Neural-network predictions (not calculations).

With ML-DFT (r2SCAN), we obtain for Bi₈Se in P3̄m1 a R(633 nm) of 71.7 %.
With ML-r2SCAN+rVV10 shifted to the HSE06 gap, we obtain for C₁₄H₁₆CoO₉ in P1̄ a long-wavelength refractive index of 1.72.
Calculations on NiIr in Cmcm with ML-DFT (r2SCAN) yield an imaginary part of the dielectric constant due to interband transitions at 1.5 eV of 53.2.
With ML-DFT (r2SCAN), we obtain for MoTiSi₄ in C2/m a R(633 nm) of 46.6 %.
Calculations on LuBiO₃ in C2/m with ML-DFT (r2SCAN) yield a cohesive energy of the solid of 5.49 eV/atom.
Calculations on Cu₂GeTe₃(010) [Imm2] grown on Y₃Al₅O₁₂(110) [Ia3̄d] with ML-r2SCAN+rVV10 yield a d_min (film–substrate) of 1.90 Å.
With ML-r2SCAN+rVV10, we obtain for La₂BiO₂(103) [I4/mmm] grown on SrCO₃(001) [Pnma] a d_min (film–substrate) of 2.39 Å.
Calculations on Hf₄RbN₅ in P4mm with ML-DFT (r2SCAN) yield a N(EF) of 0.187 per eV per atom.